Estimated by a model fitted to DFT

| formula | space group | system | theory | remark | result |
|---|---|---|---|---|---|
| α-quartz SiO2 | - | one Ag atom in place of a host Si atom directly beside substitutional Ge on the Si site | ML-HSE06 | shallow levels aren't counted | transition level above valence band (-1/-2) 3.29 eV |
| monoclinic HfO2 | P21/c | Na on Hf's site next to O on Hf's site | estimated HSE06 | - | pair binding energy (Na_Hf(-3) + O_Hf(-1) → Na_Hf–O_Hf(-4)) 0.36 eV |